Estimated by a model fitted to DFT

Crystal; Space group; Case; Method; Remark; Result
alpha-Al2O3; R-3c; Sc on Al's site next to Zr on Al's site; ML-predicted hybrid DFT (HSE06); shallow levels aren't counted; (1+/0) level relative to the valence band maximum 5.87 eV
low quartz (SiO2); -; complex formed by Si-site Ba and interstitial K; estimated hybrid DFT (HSE06); shallow levels aren't counted; (1+/0) level relative to the valence band maximum 1.91 eV
wurtzite BeO; P63mc; In on Be's site next to In on Be's site; ML-estimated hybrid DFT (HSE06); -; binding energy Eb for In_Be^{1-} + In_Be^{1+} -> (In_Be–In_Be)^{0} (positive if bound) 1.55 eV
cubic Y2O3; Ia-3, cubic; complex formed by Y-site Ba and Y-site Ge; surrogate hybrid DFT (HSE06); shallow levels aren't counted; (0/2-) level relative to the valence band maximum 3.98 eV